Surrogate-model predictions

compound  case  method  remark  +1/0 level relative to the VBM [eV]
monoclinic HfO2  interstitial N directly beside Lu at a site normally held by Hf  ML-HSE06  shallow levels aren't counted  2.24